Estimates, from a fitted model

Columns: ML-estimated formation enthalpy [eV per atom]; ML-estimated coefficient of linear thermal expansion [10⁻⁶/K]
MgK2F6 | -2.76 28
NaHfPbF$_{7}$ | -3.29 20
Cs$_{2}$Bi$_{3}$H$_{3}$C$_{3}$S$_{4}$O$_{6}$ | -0.95 22
Be$_{2}$Ag$_{3}$SbSe$_{4}$S | -0.42 12
I$_{3}$Pt | -0.22 32
NbAu$_{5}$ | -0.06 14
Co$_{5}$Ge$_{3}$ | -0.20 14
Na$_{3}$TiIO$_{6}$ | -2.00 25
Ti$_{4}$In$_{3}$ | -0.25 12
NbCr$_{6}$Ag$_{2}$O$_{14}$ | -2.09 7.9
H$_{3}$WN$_{3}$ (#9) | -0.15 22
Tl$_{10}$Hg$_{3}$Br$_{16}$ | -0.79 33
Au$_{5}$Cu | -0.01 15
Zn3SiTe3Se2 | -0.57 10
RbCoO$_{2}$ | -1.47 17
NbAl$_{1.53}$Cu$_{0.47}$ | -0.46 10